{"formula": "monoclinic Br5CoSb2Se2", "sg": "P2_1, No. 4", "xc": "ML-r2SCAN+rVV10 shifted to the HSE06 gap", "onset of direct absorption at 1 per μm [eV]": 2.3}
{"formula": "cubic Na2O6SnW", "sg": "Fm-3m, No. 225", "xc": "ML-r2SCAN shifted to the HSE06 gap", "onset of direct absorption at 1 per μm [eV]": 4.6}
{"formula": "Rb2K2ZnP2", "sg": "R-3m", "xc": "ML-r2SCAN+rVV10 shifted to the HSE06 gap", "onset of direct absorption at 1 per μm [eV]": 2.4}
{"formula": "monoclinic Ba6I3N2P", "sg": "C2/m, No. 12", "xc": "ML-r2SCAN shifted to the HSE06 gap", "onset of direct absorption at 1 per μm [eV]": 2.1}
{"formula": "triclinic Ag2BaSe6Te2", "sg": "P-1, No. 2", "xc": "ML-r2SCAN+rVV10 shifted to the HSE06 gap", "onset of direct absorption at 1 per μm [eV]": 1.4}
{"formula": "orthorhombic Al2CuRbTe4", "sg": "Ama2, No. 40", "xc": "ML-r2SCAN shifted to the HSE06 gap + SOC", "onset of direct absorption at 1 per μm [eV]": 2.3}
{"formula": "SrGaSiH", "sg": "P3m1", "xc": "ML-r2SCAN shifted to the HSE06 gap", "onset of direct absorption at 1 per μm [eV]": 1.7}
{"formula": "monoclinic Co3O16Ta4", "sg": "P2_1/c, No. 14", "xc": "ML-r2SCAN+U shifted to the HSE06 gap", "onset of direct absorption at 1 per μm [eV]": 2.1}
{"formula": "hexagonal H9In2K3", "sg": "P6_3/mmc, No. 194", "xc": "ML-r2SCAN shifted to the HSE06 gap", "onset of direct absorption at 1 per μm [eV]": 4.2}
{"formula": "orthorhombic BaF6Ra2", "sg": "Immm, No. 71", "xc": "ML-r2SCAN shifted to the HSE06 gap", "onset of direct absorption at 1 per μm [eV]": 8.4}
{"formula": "triclinic C12H19SbCl2N2", "sg": "P-1, No. 2", "xc": "ML-r2SCAN shifted to the HSE06 gap + SOC", "onset of direct absorption at 1 per μm [eV]": 4.2}
{"formula": "monoclinic K3MoO5", "sg": "P2_1/c, No. 14", "xc": "ML-r2SCAN shifted to the HSE06 gap", "onset of direct absorption at 1 per μm [eV]": 4.2}
{"formula": "monoclinic InO4Te", "sg": "P2_1/c, No. 14", "xc": "ML-r2SCAN shifted to the HSE06 gap", "onset of direct absorption at 1 per μm [eV]": 2.5}
{"formula": "rhombohedral O12Ru2S3", "sg": "R-3, No. 148", "xc": "ML-r2SCAN+U shifted to the HSE06 gap", "onset of direct absorption at 1 per μm [eV]": 2.5}
{"formula": "W2O3", "sg": "P21/c", "xc": "ML-r2SCAN+U shifted to the HSE06 gap", "onset of direct absorption at 1 per μm [eV]": 0.9}
{"formula": "trigonal BaHO2Sc", "sg": "P3_221, No. 154", "xc": "ML-r2SCAN shifted to the HSE06 gap", "onset of direct absorption at 1 per μm [eV]": 5.2}